Estimates, from a fitted model

Table. ML-estimated stiffness coefficient C11 [GPa].
Zn0.74Fe0.135Sr0.045Mg0.08Al2O4 (Fd-3m): 289
FeTeF: 85
Fe2.925Sr0.0802Ca0.0008Mg0.069Ga1.9Si3O12: 291
germanous oxide (GeO): 95
potassium zinc phosphide KZnP3: 88
Zr-Ga-Rh compound Zr6Ga2Rh: 175
Ge3P4: 94
Ba3ZrNa3MnF15: 88